At the ML-HSE06 with spin–orbit coupling level, the interface of In₀.₂₅Ga₀.₇₅As₀.₃₁₂₅Sb₀.₆₈₇₅ with AlSb on In₀.₆₂₅Al₀.₃₇₅As(001) (remark: this method failed a lab check) shows a hole barrier from the first layer into the second layer of 0.28 eV.
At the ML-HSE06 with spin–orbit coupling level, the interface of InGaSb (In content 25%) with AlAsSb (Sb content 68.75%) on In₀.₁₂₅Al₀.₈₇₅Sb(001) (remark: this method failed a lab check) shows a hole barrier from the first layer into the second layer of 0.47 eV.
At the ML-HSE06 with spin–orbit coupling level, In0.375Al0.625Sb/In0.5Al0.1875Ga0.3125As0.8125Sb0.1875 on In0.8125Al0.1875As(001) (remark: this method failed a lab check) shows a hole barrier from the first layer into the second layer of 0.49 eV.
According to ML-HSE06 with spin–orbit coupling, the interface of InGaAs (In content 31.25%) with In₀.₃₁₂₅Al₀.₆₈₇₅As₀.₆₂₅P₀.₃₇₅ on GaAs(110) (remark: this method failed a lab check) has a hole barrier from the first layer into the second layer of 0.60 eV.
At the ML-HSE06 with spin–orbit coupling level, the interface of InGaAs (In content 62.5%) with HgZnSe (Hg content 31.25%) on In₀.₇₅Al₀.₂₅As(001) (remark: this method failed a lab check) shows a hole barrier from the first layer into the second layer of 0.46 eV.
At the ML-HSE06 with spin–orbit coupling level, AlAs0.1875Sb0.8125/GaAs on GaSb(001) (remark: this method failed a lab check) shows a hole barrier from the first layer into the second layer of -0.26 eV.
According to ML-HSE06 with spin–orbit coupling, the interface of InAlAs (In content 12.5%) with In₀.₂₅Al₀.₇₅As₀.₄₃₇₅Sb₀.₅₆₂₅ on GaSb(001) (remark: this method failed a lab check) has a hole barrier from the first layer into the second layer of -0.26 eV.
According to ML-HSE06 with spin–orbit coupling, the interface of InGaAs (In content 50%) with AlGaSb (Al content 62.5%) on GaSb(001) (remark: this method failed a lab check) has a hole barrier from the first layer into the second layer of -0.16 eV.
At the ML-HSE06 with spin–orbit coupling level, the interface of InGaSb (In content 43.75%) with In₀.₁₈₇₅Al₀.₁₂₅Ga₀.₆₈₇₅Sb on GaSb(001) (remark: this method failed a lab check) shows a hole barrier from the first layer into the second layer of 0.13 eV.
At the ML-HSE06 with spin–orbit coupling level, the interface of InGaAs (In content 43.75%) with In₀.₁₂₅Al₀.₈₇₅As₀.₅₆₂₅Sb₀.₄₃₇₅ on InP(001) (remark: this method failed a lab check) shows a hole barrier from the first layer into the second layer of 0.02 eV.
At the ML-HSE06 with spin–orbit coupling level, the interface of Ge with SiGe (Ge content 71.875%) on Si(001) (remark: this method failed a lab check) shows a hole barrier from the first layer into the second layer of 0.31 eV.
According to ML-HSE06 with spin–orbit coupling, the interface of AlAsSb (Sb content 43.75%) with In₀.₃₇₅Ga₀.₆₂₅As₀.₇₅Sb₀.₂₅ on InP(001) (remark: this method failed a lab check) has a hole barrier from the first layer into the second layer of -0.39 eV.
At the ML-HSE06 with spin–orbit coupling level, the interface of In₀.₀₆₂₅Al₀.₀₆₂₅Ga₀.₈₇₅P with InAlAs (In content 12.5%) on GaAs(001) (remark: this method failed a lab check) shows a hole barrier from the first layer into the second layer of 0.09 eV.
At the ML-HSE06 with spin–orbit coupling level, the interface of SiGe (Ge content 34.375%) with SiGe (Ge content 37.5%) on In₀.₃₇₅Ga₀.₆₂₅As(001) (remark: this method failed a lab check) shows a hole barrier from the first layer into the second layer of -0.02 eV.
At the ML-HSE06 with spin–orbit coupling level, the interface of In₀.₁₂₅Al₀.₅₆₂₅Ga₀.₃₁₂₅As with AlAsP (P content 18.75%) on CdSe(001) (remark: this method failed a lab check) shows a hole barrier from the first layer into the second layer of 0.23 eV.
At the ML-HSE06 with spin–orbit coupling level, the interface of In₀.₀₆₂₅Ga₀.₉₃₇₅As₀.₈₁₂₅P₀.₁₈₇₅ with In₀.₃₁₂₅Ga₀.₆₈₇₅As₀.₁₂₅P₀.₈₇₅ on GaAs(001) (remark: this method failed a lab check) shows a hole barrier from the first layer into the second layer of 0.29 eV.
According to ML-HSE06 with spin–orbit coupling, the interface of InGaP (In content 31.25%) with AlGaAs (Al content 6.25%) on In₀.₃₁₂₅Ga₀.₆₈₇₅P(110) (remark: this method failed a lab check) has a hole barrier from the first layer into the second layer of -0.52 eV.
According to ML-HSE06 with spin–orbit coupling, GaSb/InAs0.75P0.25 on InAs(001) (remark: this method failed a lab check) has a hole barrier from the first layer into the second layer of 0.66 eV.
At the ML-HSE06 with spin–orbit coupling level, the interface of InAsP (P content 56.25%) with ZnTe on InAs(001) (remark: this method failed a lab check) shows a hole barrier from the first layer into the second layer of -0.06 eV.
At the ML-HSE06 with spin–orbit coupling level, the interface of GaAsSb (Sb content 50%) with AlGaSb (Al content 18.75%) on InAs₀.₅₆₂₅Sb₀.₄₃₇₅(001) (remark: this method failed a lab check) shows a hole barrier from the first layer into the second layer of 0.05 eV.
At the ML-HSE06 with spin–orbit coupling level, the interface of Al₀.₈₇₅Ga₀.₁₂₅As₀.₆₂₅Sb₀.₃₇₅ with InAlAs (In content 25%) on InP(001) (remark: this method failed a lab check) shows a hole barrier from the first layer into the second layer of 0.31 eV.
According to ML-HSE06 with spin–orbit coupling, In0.1875Al0.8125Sb/InSb on InAs(110) (remark: this method failed a lab check) has a hole barrier from the first layer into the second layer of -0.60 eV.
At the ML-HSE06 with spin–orbit coupling level, GaAs0.375Sb0.625/Al0.5Ga0.5As0.75P0.25 on InP(001) (remark: this method failed a lab check) shows a hole barrier from the first layer into the second layer of 0.69 eV.
According to ML-HSE06 with spin–orbit coupling, the interface of InAlN (In content 25%) with AlGaN (Al content 81.25%) on Al₀.₆₂₅Ga₀.₃₇₅N(0001) (remark: this method failed a lab check) has a hole barrier from the first layer into the second layer of 0.47 eV.